Estimated by a model fitted to DFT

surrogate HSE gives the (In_Hf + N_O) complex in ferroelectric orthorhombic hafnium oxide a complex binding energy for In_Hf^1- + N_O^0 → (In_Hf-N_O)^1- (energy released on pairing) of 0.13 eV.

surrogate HSE gives the (Ti_Si + Li_i) complex in 4H-silicon carbide (space group No. 186) a complex binding energy for Ti_Si^1- + Li_i^1+ → (Ti_Si-Li_i)^0 (energy released on pairing) of 1.14 eV.